ML estimates for possibly hypothetical materials.

We ran ML-r2SCAN on a MgTa/a-HfSiO4 gate stack (remark: a learned potential made the glass) and found that its work of adhesion Wad for rigid separation is 1.40 J m⁻².
When SrB5Sn6 (space group C2/m) is calculated with ML-r2SCAN+rVV10, the plasma energy is 3.28 eV.
When a-S86Ga14 is calculated with ML-r2SCAN+rVV10 (remark: a learned potential made the glass), the energy of formation is -0.14 eV per atom.
We ran ML-r2SCAN with HSE06 band edges on WGe2 on InAs(110) (remark: this method failed a lab check) and found that its electron barrier height is -0.47 eV.
We ran ML-r2SCAN+rVV10 on a-Al2O3-TiO2 (46 mol% Al2O3, balance TiO2) (remark: a learned potential made the glass) and found that its energy of formation is -3.26 eV per atom.
We ran ML-HSE06 on the (30-31) surface plane of GaInO3 (space group No. 194) (from the bulk band edges) and found that its VBM depth below vacuum is 8.03 eV.
When V6N (space group No. 162) is calculated with ML-r2SCAN, the room-temperature resistivity is 55 uOhm cm.
When HoAl2V2Te7 (space group P-3m1) is calculated with ML-r2SCAN+rVV10, the rigidity modulus is 17.3 GPa.
We ran ML-r2SCAN on Zr3La2N4 (space group No. 12) and found that its room-temperature resistivity is 54 uOhm cm.
When amorphous SrO-doped TiO2 (10 mol% SrO) is calculated with ML-r2SCAN (remark: a learned potential made the glass), the εs is 29.5.
When KReO4 (space group I41/a) is calculated with ML-r2SCAN, the εs is 5.23.
When a-B2O3-SrO-SiO2 (33.5 mol% SiO2 and 29 mol% B2O3, balance SrO) is calculated with ML-r2SCAN+rVV10 (remark: a learned potential made the glass), the energy of formation is -2.93 eV per atom.
When crystalline Mo3NbC4 on amorphous Al2O3 is calculated with ML-r2SCAN (remark: a learned potential made the glass; this method failed a lab check), the metal gate effective work function is 4.18 eV.
When the (4 2 -1) surface plane of monoclinic WGd2O6 is calculated with ML-r2SCAN+rVV10, the VBM depth below vacuum is 6.43 eV.
When ZrS3 monolayer in contact with PdBi2 is calculated with ML-r2SCAN+rVV10, the work of adhesion W_adh for rigid separation is 0.36 J m⁻².
When a-ZrO2-PbO-Bi2O3-SiO2 (25.6 mol% PbO, 11.1 mol% Bi2O3 and 11.1 mol% SiO2, balance ZrO2) is calculated with ML-r2SCAN (remark: a learned potential made the glass), the εs is 21.1.
When NaTaO3/NaSbO3 on NdGaO3(001) is calculated with an ML model of a dielectric-dependent hybrid + spin-orbit coupling (remark: this method failed a lab check), the Ec(NaSbO3) - Ec(NaTaO3) is -1.41 eV.
When Sn4CsSe8 (space group No. 166) is calculated with ML-r2SCAN, the rigidity modulus is 8.3 GPa.
We ran ML-r2SCAN on the Hf2Ga3/InP (110) interface and found that its specific interface energy γi is 0.59 J m⁻².
We ran ML-r2SCAN+rVV10 on the (0001) surface plane of Sc7B10S2 (space group No. 162) and found that its γ_surf is 1.66 J m⁻².
When a crystalline HfCuN2/a-ZrO2 gate stack is calculated with ML-r2SCAN (remark: a learned potential made the glass), the work of adhesion Wad for rigid separation is 2.50 J m⁻².
When Ba2NiMg8 (space group No. 12) is calculated with ML-r2SCAN, the rigidity modulus is 13.0 GPa.
We ran ML-HSEsol on ZrHfSr4O8 (space group No. 65) and found that its formation energy from the elements is -3.33 eV per atom.
When the (1 -1 0) surface plane of RhLa4Si5O18 (space group No. 1) is calculated with ML-r2SCAN, the E_ads(H) from r2SCAN is -1.50 eV.
When monolayer PtS2 on Ru(10-10) is calculated with ML-r2SCAN+rVV10 with HSE06 band edges (remark: this method failed a lab check), the electron barrier height is 1.60 eV.
When the TiSb2/diamond (110) interface is calculated with ML-r2SCAN with HSE06 band edges (remark: this method failed a lab check), the electron barrier height is 4.21 eV.
When the (0001) surface of CeB2C (space group R-3m) is calculated with ML-r2SCAN, the electron work function is 2.34 eV.
We ran ML-r2SCAN on ZrNF (space group R-3m) and found that its εs is 22.5.
We ran ML-r2SCAN on a crystalline NbAlN2/a-HfO2 gate stack (remark: a learned potential made the glass; this method failed a lab check) and found that its metal gate effective work function is 3.92 eV.
When an Amm2 BaTiO3 (100)/P-3m1 ZrSe2 (0001) stack is calculated with ML-r2SCAN+rVV10 (remark: this method failed a lab check), the interface separation energy is 0.45 J m⁻².
When a S self-interstitial in GaNaS2 (space group No. 166) (growth conditions most conducive to defect formation) is calculated with ML-r2SCAN+rVV10 with HSE06 band edges (remark: further charges may be stable), the defect formation energy with EF halfway between the VBM and CBM is 1.69 eV.
We ran ML-r2SCAN on a-Al2O3-SiO2-Y2O3 (42.2 mol% Al2O3 and 5.9 mol% Y2O3, balance SiO2) (remark: a learned potential made the glass) and found that its ΔEf is -3.10 eV per atom.